Calculated results with some random noise added

[approximate HSE06] α-quartz SiO2 (P3221), Sn on Si's site next to interstitial F (remark: Sn_Si–F_i can rearrange into a lower defect): (0/-) level relative to the valence band maximum = 1.48 eV